To the reader: each result here is what a machine-learned model estimates the named functional would give, not a calculation or measurement. Some random noise has been added.

The estimated HSE06 data give the neutral-pair binding energy for P on the Ge sublattice immediately neighbouring a substitutional Cu atom in Ge as 1.4 eV.
We consider Sc at an interstitial site as a nearest neighbour of a single S atom replacing N in bulk hexagonal BN, for which the estimated HSE06 pairing energy (isolated neutral defects minus neutral pair, positive if bound) is about 0.9 eV.
Based on estimated r2SCAN, the segregation energy for the TaPd3 (relaxed from COD 1523443)/Ge(111) heterointerface hosting interstitial Ti (remark: an idealized interface) is estimated at about -2.4 eV.
Estimated HSE06 puts the binding energy (energy released when two neutral defects form a neutral pair) for a single F atom replacing Si in the first coordination shell of an interstitial Nb atom in SiGe at about 2.77 eV.
Q: What is the estimated HSE06 pairing energy (isolated neutral defects minus neutral pair, positive if bound) for the Si_N substitutional defect in the first coordination shell of vanadium occupying one Al site in AlN? A: about 4.6 eV.
This section concerns LaPO4(010) (monazite structure) covered first with S impurities at 8.1e14 cm⁻² and then with Rh(111) (remark: this method failed a lab check: a work of adhesion's change between two substrates), whose relaxed adhesion energy (work per area to split the interface, minimized over which surface keeps the impurity) in estimated r2SCAN+rVV10 is 0.5 J/m2.
If estimated r2SCAN is used for a single Pd interstitial at an interface site in the WSi2 (MoSi2 type)/Si(001) stack (remark: an idealized interface), the resulting best-site segregation energy (interface minus semiconductor interior) is -2.4 eV.
Property: defect-pair binding energy (all species neutral, positive for attraction); system: Ti substituting for Si adjacent to interstitial Cr in 3C-SiC; estimated HSE06 value: 1.2 eV.
The short answer is that the estimated HSE06 pair binding energy (neutral charge states, negative if unbound) for Al substituting for In adjacent to a single O vacancy in InGaZnO4 is -0.09 eV.
The pairwise binding energy that estimated HSE06 assigns to one Cu atom in place of a host Ga atom paired with Cr at a site normally held by Ga at nearest-neighbour distance in In0.5Ga0.5As, with In and Ga in alternate (001) planes (the real alloy is mostly random) (remark: all defects neutral) is 0.8 eV.
In the estimated r2SCAN description of RuAl(110) on Al2O3(100) (β-gallia structure) with 6.1 H atoms per square nanometre between them (remark: not checked against measurements), the separation energy per unit area (after relaxation, impurity kept on the side that minimizes the energy) is 0.0 J/m².
The estimated HSE06 value of the pairing energy (isolated neutral defects minus neutral pair, positive if bound) for substitutional Pd on the Ge site paired with the Pd_i defect at nearest-neighbour distance in Ge (Fd-3m) is 1.8 eV.
For the first-neighbour pair formed by substitutional vanadium on the Sc site and Na at a site normally held by Sc in Sc2O3, we find the estimated HSE06 pair dissociation energy (energy needed to split the neutral pair into isolated neutral defects) to be about 5.4 eV.
Question: For the Pd-on-Si substitution and Ga substituting for Si on neighbouring sites in silicon, what is the neutral-pair binding energy (positive when the pair is more stable than its separate neutral parts) in estimated HSE06? Answer: about 0.5 eV.
For the 1NN complex of substitutional Cr on the Cu site with interstitial Ag in Cu2O (Pn-3m), estimated HSE06 gives the binding energy (cost of moving the two defects far apart, all species neutral) as 1.62 eV.
Estimated pair dissociation energy (energy needed to split the neutral pair into isolated neutral defects) for a pair of adjacent defects in SiGe (F-43m) comprising an empty Ge lattice site and a single Sn atom replacing Si (estimated HSE06): about 0.90 eV.
